Machine-learning estimates, not calculations

Within estimated HSE06, one Sc atom in place of a host Si atom and Cl substituting for C on neighbouring sites in 4H-SiC is found to have a binding energy (positive if they attract) (Cl_C(-1) + Sc_Si(-1) → Cl_C–Sc_Si(-2)) of 0.78 eV. Substitutional Sn on the Si site with the Zn-on-Si substitution as its nearest neighbour in β-Si3N4 was studied in estimated HSE06, where its binding energy of the pair in charge state 0 equals 0.22 eV. Within ML-predicted HSE06, a complex of Cl at a N site and Zr replacing an Al atom in wurtzite AlN is found to have a stabilization energy of the pair in Cl_N(+2) + Zr_Al(0) → Cl_N–Zr_Al(+2) of 0.5 eV. Within ML-estimated HSE06, interstitial Be paired with a Co_i interstitial in diamond cubic Si (Fd-3m) is found to have a binding energy at E_F = mid-gap of 0.59 eV. A complex of a Mg atom occupying an Al site and P in place of one Al atom in α-Al2O3 (R-3c) was studied in surrogate HSE06, where its energy lowering upon pairing, Mg_Al(-1) + P_Al(0) → Mg_Al–P_Al(-1) equals 0.22 eV. The Co interstitial with Ba at a site normally held by Ga as its nearest neighbour in α-GaN was studied in ML-HSE06, where its Fermi-level-dependent binding energy at the conduction band's bottom equals 0.79 eV. A complex of Lu at a Hf site and Re on the Hf site in monoclinic HfO2 was studied in ML-HSE06, where its stabilization energy of the pair in Lu_Hf(-1) + Re_Hf(0) → Lu_Hf–Re_Hf(-1) equals 0.06 eV. Within ML-estimated HSE06, Re on Zr's site next to Ta on Zr's site in monoclinic ZrO2 is found to have a binding energy (positive if they attract) (between neutral defects) of 0.21 eV. Within ML-estimated HSE06 hybrid DFT, a complex of a vanadium interstitial and a vanadium interstitial in GaAs (gallium arsenide) is found to have a binding energy E<sub>b</sub> for vanadium<sub>i</sub><sup>0</sup> + vanadium<sub>i</sub><sup>+1</sup> → (vanadium<sub>i</sub>–vanadium<sub>i</sub>)<sup>+1</sup> (positive means attraction) of 0.87 eV. Within ML-estimated HSE06, the nearest-neighbour configuration of one Ta atom in place of a host Mo atom and Ta at a site normally held by Mo in 2H-MoS2 is found to have a E_B (neutral) of -0.18 eV. Within estimated HSE06, the Ge_C-Mo_C pair in cubic diamond (C) is found to have a binding energy at E_F = the conduction band's bottom of -0.33 eV. Within estimated HSE06, Cl occupying one O site immediately neighbouring one C atom in place of a host O atom in bixbyite In2O3 is found to have a defect-pair binding energy for C_O(+4) + Cl_O(+1) → C_O–Cl_O(+5) of -1.08 eV. A complex of the Mg-on-Zr substitution and F substituting for O at nearest-neighbour separation in HfZrO4 (Pc) (an ordered alloy) was studied in ML-HSE06, where its neutral complex dissociation energy equals 4.75 eV. A nearest-neighbor pair of a F interstitial and P on the O site in β-Ga2O3 was studied in ML-predicted HSE06, where its binding energy (positive if they attract) (Fermi level at the conduction band's bottom) equals -0.08 eV. The Al-on-Ge substitution and Ni at an interstitial site on neighbouring sites in α-quartz GeO2 (P3121) was studied in ML-predicted HSE06, where its binding energy for Al_Ge(-1) + Ni_i(0) → Al_Ge–Ni_i(-1) equals 0.2 eV. Carbon replacing an oxygen atom beside arsenic at an oxygen site in alpha-quartz SiO2 (P3221) was studied in ML-predicted HSE06, where its binding energy (positive if they attract) (As_O(0) + C_O(0) → As_O–C_O(0)) equals 2.96 eV. The Si_Ge substitutional defect paired with the Zn-on-Ge substitution at nearest-neighbour distance in SiGe, ordered as zinc blende (the real alloy is random) was studied in ML-HSE06, where its binding energy for all-neutral constituents equals 0.01 eV.